Machine-learning estimates, not calculations

{"formula": "monoclinic zirconium oxide", "sg": "P2₁/c, monoclinic", "case": "As–Ge defect pair (As_O–Ge_Zr)", "xc": "surrogate HSE06", "remark": "shallow levels aren't counted", "transition level above valence band (-1/-3) [eV]": 4.36}